ML-HSE06+SOC predicts that the In0.5Ga0.5P/Si0.0625Ge0.90625Sn0.03125 heterojunction on a (110) GaAs substrate (remark: this method failed a lab check) has a hole barrier from the first layer into the second of -1.03 eV.